Estimates, from a fitted model

# ML-estimated bandgap [eV]; ML-estimated dielectric constant ε_∞; ML-estimated bulk modulus [gigapascals]; ML-estimated thermal conductivity [W/(m K)]; ML-estimated static permittivity
EuH27Te45O6 = 1.04 10 17.1 1.0 18.4
H6PdB0.05C3.95S6 = 2.03 4.2 10.5 2.6 5.3
LaSbSe1.96Te0.04O = 0.94 14 54 1.3 58
Mg0.08Pb0.32Ca0.3Sr0.3MoO4 = 3.49 4.1 74 1.8 13.4
La10Te14O = 1.14 10 54 0.9 20.9
C0.5B0.5S14 = 3.01 4.4 9.5 1.6 5.8
Y2S4Fe = 1.58 5.9 74 2.2 11.9
Sc0.83Al0.17N = 1.65 8.0 215 7.7 39.2